compound & method & remark & DC dielectric constant \\
\hline
a-Si-Hf-La-O-N (cation ratio Si:Hf:La = 66:26:8, N/(N+O) = 0.41) & ML-r2SCAN & a learned potential made the glass & 11.1 \\